All values below are estimates from a machine-learned model of what the named method would give, not calculations or measurements. Some random noise has been added.

Next is Ag at a site normally held by Zn next to a vacant In site in crystalline InGaZnO4, with Ga and Zn ordered in rows, where estimated HSE06 puts the pair binding energy (energy of the isolated neutral defects minus that of the neutral pair) at 0.8 eV.
Estimated r2SCAN work of separation (relaxed, with the impurity staying on whichever surface gives the lower energy) for Al(111) on MgB-ended MgB2(10-14) (aluminium diboride structure) with N at 6.8 atoms per nm² between them (remark: not checked against measurements): 2.2 J/m2.
Property: neutral-state binding energy; system: an interstitial Cu atom directly beside H occupying one Ge site in SiGe, ordered as zinc blende (the real alloy is random); estimated HSE06 value: about 3.0 eV.
For one S atom in an interstitial position adjacent to Pt substituting for Ge in SiGe (F-43m), the binding energy (neutral pair relative to its separate neutral parts, positive if bound) at the estimated HSE06 level of theory is 0.94 eV.
In the case of the Cl interstitial paired with Zn on a host lattice site at nearest-neighbour distance in diamond, the binding energy (energy released when two neutral defects form a neutral pair) from estimated HSE06 is 3.6 eV.
The entry for a complex of one vacancy and two N on adjoining lattice sites in germanium with an extra Na atom between lattice sites attached (remark: all defects neutral) records the estimated HSE06 incremental interstitial binding energy as 3.07 eV.
We report the estimated r2SCAN interfacial segregation energy for the Cu_i defect sitting between the TaN film and the SiGe(110) surface (remark: an idealized interface) as -1.7 eV.
The predicted binding energy for the Cu interstitial and the Re-on-Ge substitution in adjacent positions in the Ge (Fd-3m) lattice (remark: all defects neutral), using estimated HSE06, is about 1.4 eV.
Within the estimated r2SCAN approximation, the bulk-to-interface segregation energy for the B_Si substitutional defect at the junction of Nb3Au2 and SiGe(110) (remark: an idealized interface) takes the value -1.1 eV.
We consider a substitutional Sb atom in the interfacial region of Sn/Ge(001) (remark: an idealized interface), for which the estimated r2SCAN segregation energy per atom (most stable interface position minus a position inside the semiconductor) is about -1.12 eV.
Our estimated HSE06 estimate of the pair binding energy for N occupying one Se site with an adsorbed Li atom as its nearest neighbour in monolayer WSe2 (remark: all defects neutral) is about 2.68 eV.
This section concerns a single Br atom replacing O and Co at a site normally held by La on neighbouring sites in LaAlO3, whose pair stabilization energy (energy saved by combining two neutral defects into a neutral complex) in estimated HSE06 is 3.1 eV.
The estimated HSE06 prediction for the pair binding strength (energy by which the neutral pair lies below its separate neutral constituents) of a single Mo interstitial with Bi on a host lattice site as its nearest neighbour in Ge (Fd-3m) is 0.4 eV.
The short answer is that the estimated r2SCAN+rVV10 work of separation (relaxed, with the impurity staying on whichever surface gives the lower energy) for spinel-type MgGa2O4(001) coated with Rh(001), with S at 13.0 atoms per nm² at the boundary (remark: this method failed a lab check: a work of adhesion's change between two substrates) is about 0.5 J/m2.
For substitutional Se on the Si site at the interface of Si(001) with an overlayer of Sb (remark: an idealized interface), the interfacial dopant segregation energy expected from estimated r2SCAN is -1.8 eV.
Checked the estimated r2SCAN+rVV10 relaxed work of separation (impurity left on the energetically preferred surface) for the Sb(0001)/Al2O3(0001) (corundum structure) interface after the addition of 8.0e14 atoms/cm² of N (remark: this method failed a lab check: a work of adhesion's change between two substrates) and got about 0.51 J/m².
Estimated defect-pair binding energy for interstitial Ru in the first coordination shell of a single F interstitial in zinc-blende CdTe (remark: all defects neutral) (estimated HSE06): 1.9 eV.
For a single Bi atom replacing Si at the W/SiGe(110) interface (remark: an idealized interface), we find the estimated r2SCAN segregation energy to be -0.5 eV.
